Estimates from a network trained on simulations for possibly hypothetical materials (not first-principles results):

K₂PtCl₆(110) on a Bi₂OS₂(001) substrate; ML-r2SCAN+rVV10 (remark: this method failed a lab check); work per unit area to separate the interface into two free surfaces: 0.22 J m⁻²
TaC(100) on a Bi₂OS₂(001) substrate; ML-r2SCAN+rVV10 (remark: this method failed a lab check); work per unit area to separate the interface into two free surfaces: 0.92 J m⁻²
Zr₅Al₃C(10-10) on an A15 W(111) substrate; ML-r2SCAN+rVV10 (remark: this method failed a lab check); work per unit area to separate the interface into two free surfaces: 4.83 J m⁻²
Sr(0001) on a HfSe₂(0001) substrate; ML-r2SCAN+rVV10 (remark: this method failed a lab check); work per unit area to separate the interface into two free surfaces: 1.45 J m⁻²